# Learned estimates of DFT results for possibly hypothetical materials (not simulated directly)

compound; symmetry; functional; remark; predicted band gap [eV]
CuCr2O7·2H2O; P2_1/c; ML-HSE; -; 3.65
LiCa7Hf7BeN15; P21; ML-HSE; -; 1.64
Tl2Rb2TiS4; P4_2/mcm; ML-HSE06 with spin-orbit coupling; -; 2.50
lanthanum oxyselenide (La2O2Se); P6_3/mmc; ML-HSE; -; 3.18
SrPt2S4; Fm-3m; ML-HSE; -; 1.78
BiCu2SbS4; Pmc21; ML-HSE; -; 1.51
SrGaS3; Pbca; ML-HSE; -; 3.12
La16TmNi9O36; I-4; ML-HSE; 4f levels left out; 0.45
Ba10CuB5N12; Imma; ML-HSE06 with spin-orbit coupling; -; 2.00
Cu3AuO2; R-3m; ML-HSE; -; 1.94
Mg6C10F5; C2/c; ML-HSE; -; 0.17
CsEuBr5; C2/c; ML-HSE; -; 0.04
CsRbNiPbAu2; P-1; ML-HSE; -; 0.36
Cs(HF)(H2PO4); Pbcm; ML-HSE; -; 7.61
LiTiPdGa; F-43m; ML-DD-RSH-CAM with spin-orbit coupling; -; 0.88
CsLaAgAuF8; P3; ML-HSE; -; 2.73
Bi8Ga23IrO48; P1; ML-G0W0 with spin-orbit coupling; -; 2.77
CsK2YNb2O8; P-3; ML-G0W0 with spin-orbit coupling; -; 7.08
Ag6PtF12; R-3; ML-HSE; -; 0.00
C14H9ClN2O2; P2_1; ML-HSE; -; 3.35
K3NaAg2As2; Pm; ML-G0W0 with spin-orbit coupling; -; 1.77
Ga9CuTe2Se7S; Cc; ML-HSE06 with spin-orbit coupling; -; 1.43
La2AgPd5S8; Pmmm; ML-HSE; -; 0.00
Nb2MoO6(SO4)2; R-3; ML-HSE; -; 3.22
Ba4V12Mo9P3O48; C2/m; ML-HSE; -; 1.06
SrLaCoBO6; P-3; ML-HSE; -; 2.53
Na6In7Ga3Sn13Te7; P1; ML-HSE; -; 0.71
AlGaCu2Se2S2; C2/m; ML-HSEsol; -; 1.77
potassium hexafluoroarsenate (KAsF6); R-3; ML-HSE; -; 8.39
SrBe15O16; P3; ML-HSE; -; 7.24
Ba3SrSe3S; Pmmm; ML-HSE; -; 2.83
Tl2NpCl6; P2_1/c; ML-HSE; -; 3.34